These calculated values have been blurred a little, so none is exact

{"formula": "wurtzite GaN", "sg": "P63mc", "case": "Al substituting for Ga and a vacant Ga site on neighbouring sites", "xc": "approximate HSE06", "binding energy (positive if they attract) (Al_Ga(0) + v_Ga(0) → Al_Ga–v_Ga(0)) [eV]": -0.56}
{"formula": "beta-Ga2O3", "sg": "C2/m", "case": "substitutional Mg on the Ga site as a nearest neighbour of C on the O sublattice", "xc": "approximate HSE06", "binding energy for all-neutral constituents [eV]": 1.39}
{"formula": "BeO", "case": "diffusing S interstitials carrying total charge +2, wurtzite", "xc": "approximate HSE06", "migration energy (along [1 1 0]) [eV]": 1.77}
{"formula": "monoclinic HfO2", "case": "nearest-neighbour pair of Nb at a site normally held by Hf and Mg substituting for Hf", "xc": "approximate HSE06", "remark": "the host may rearrange around Mg_Hf–Nb_Hf(+1)", "+1/-1 charge-state transition energy above the VBM [eV]": 1.26}
{"formula": "wurtzite AlN", "sg": "P63mc", "case": "Be_Al substitutional defect next to the Ca-on-Al substitution", "xc": "approximate HSE06", "remark": "the host may rearrange around Be_Al–Ca_Al(+1)", "location of ε(+1/0) above the valence band edge [eV]": 0.78}
{"formula": "Al2O3", "sg": "R-3c", "case": "Ca migration by the vacancy mechanism, corundum, on Al's site, paired with a vacancy of Al, charge -4", "xc": "approximate HSE06", "remark": "2 of the search's elastic bands or relaxations gave no result, which could hide a lower path; The guest and the vacancy have formal charges of one sign, so they may repel, and be kept together only by the definition", "migration energy (within the (0 0 1) plane) [eV]": 2.62}
{"formula": "HfZrO4", "sg": "Pc", "case": "F on the O sublattice next to the V_Hf defect, an ordered alloy", "xc": "approximate HSE06", "remark": "F_O–v_Hf(+1) can rearrange into a lower defect; the host may rearrange around F_O–v_Hf(+1); the host may rearrange around F_O–v_Hf(0); F_O–v_Hf can rearrange into a lower defect", "transition level above valence band (+1/0) [eV]": 1.13}
{"formula": "zinc-blende SiGe", "sg": "F-43m", "case": "V_Ge defect directly beside B at a site normally held by Si, an ordered alloy", "xc": "approximate HSE06", "remark": "B_Si–v_Ge(-1) can rearrange into a lower defect; B_Si(-1) can rearrange into a lower defect; v_Ge(-1) can rearrange into a lower defect", "binding energy for E_F pinned at mid-gap [eV]": 0.16}
{"formula": "hexagonal BN", "case": "Mg in place of one B atom next to a vacancy on the B site", "xc": "approximate HSE06", "remark": "Mg_B–v_B(0) can rearrange into a lower defect; Mg_B–v_B(0) has rearranged away from the named sites; Mg_B–v_B can rearrange into a lower defect; v_B can rearrange into a lower defect", "binding energy (positive if they attract) (Mg_B(0) + v_B(0) → Mg_B–v_B(0)) [eV]": 3.49}
{"formula": "bixbyite Y2O3", "case": "interstitial W in charge state +6", "xc": "approximate HSE06", "remark": "In r2SCAN a form with the displaced host atom further from the guest, or the host further rearranged, lies up to 0.9 eV below the lowest compact form", "hopping barrier for long-range diffusion (in all three dimensions) [eV]": 1.97}
{"formula": "baddeleyite (ZrO2)", "case": "N substituting for O next to the Si-on-Zr substitution", "xc": "approximate HSE06", "pair binding energy at total charge -1 [eV]": 0.13}
{"formula": "HfSiO4", "sg": "I41/amd", "case": "P interstitial in the -1 charge state, zircon-type", "xc": "approximate r2SCAN", "kinetic barrier to long-range diffusion (along [0 0 1]) [eV]": 0.78}